Surrogate-model predictions

Crystal, Symmetry, System, Functional, Result
beta-carborundum, -, defect pair of a fluorine interstitial defect and boron substituting for silicon (F_{i}–B_{Si}), estimated HSE, E_bind for Fermi level at the valence band maximum (positive = bound) 1.68 eV
orthorhombic disilicon dinitride oxide, Cmc2_1, defect pair of tungsten substituting for silicon and gallium substituting for silicon (W_{Si}–Ga_{Si}), surrogate HSE, E_bind for Fermi level at the valence band maximum (positive = bound) 0.68 eV
α-aluminum(III) oxide, R-3c, defect pair of a chromium interstitial defect and carbon substituting for oxygen (Cr_{i}–C_{O}), estimated HSE, E_bind for (C_{O}–Cr_{i})⁻² from C_{O}⁻² + Cr_{i}⁰ (positive = bound) 1.07 eV
monoclinic HfO2, P21/c, O on Hf's site next to interstitial Na, surrogate HSE, E_bind for neutral defects (positive = bound) 3.79 eV